Machine-learning estimates, not calculations

Q: What does ML-estimated r2SCAN+rVV10 give for Pm-3m Sr3SnO(100) on R-3c Ga2O3(01-12) (remark: this method failed a lab check: work of separation)?
A: The interfacial work of separation is 2.4 J m⁻².